However they are worded, all statements below give machine-learned estimates of the named method's results, not calculations or measurements. Some random noise has been added.

For a defect pair of an interstitial B atom and a Ge-for-In substitution in indium phosphide, ML-HSE06 gives the binding energy (positive if they attract) (between neutral defects) as 1.0 eV.
ML-HSE06 predicts the pairing energy (positive means attraction) for neutral pair from neutral constituents for substitutional P on the S site paired with the C interstitial in 2H-tungsten disulfide (P6$_3$/mmc) to be 0.3 eV.
For the binding energy (positive if they attract) (between neutral defects) for the Bi-Ag pair (Bi_S–Ag_i) in zinc-blende ZnS (F-43m), the ML-HSE06 value is about 2.8 eV.
For reference, the ML-HSE06 pair binding energy for neutral pair from neutral constituents (positive if bound) for a rhenium–sulfur defect pair (Re_Ga–S_i) in gallium(III) phosphide (GaP) is 1.6 eV.
In this work, the association energy for neutral defects (positive means attraction) for an O_i-Zn_i pair in α-SnO at the ML-HSE06 level is 0.4 eV.
